formula & space group & method & estimated band gap [eV] \\
\hline
Mg$_{4}$Pt$_{5}$Y & P4/mmm & ML-r2SCAN & 0.0 \\
Al$_{7}$CuMn$_{2}$V & C222$_{1}$ & ML-r2SCAN & 0.0 \\
AgHfPt & P4/nmm & ML-r2SCAN & 0.0 \\
Zn2PdSi2 & P4/mbm & ML-r2SCAN & 0.0 \\